Surrogate-model predictions for known or invented materials (not simulated directly).

With ML-r²SCAN+rVV10 with HSE06 band edges, we obtain for the RuAl (110)–orthorhombic perovskite-structured LaScO3 (010) interface a ΦBn of 2.91 eV.